ML-r²SCAN gives Co3Tl (Pnnm, #58) a D(EF) of 0.74 per eV per atom.

ML-r²SCAN predicts that MgTi5In2 (Amm2, #38) has an elastic stiffness C12 of 65 GPa.